Rough figures, taken from calculations and perturbed at random

ferroelectric orthorhombic hafnia, complex of the Hf vacancy and H at an interstitial site; approximate DFT-HSE06 (remark: v_Hf(-4) may not be converged; v_Hf can rearrange into a lower defect); association energy for V_Hf⁻⁴ + H_i⁺¹ ⇌ (V_Hf-H_i)⁻³ (energy cost of separating the pair): 2.49 eV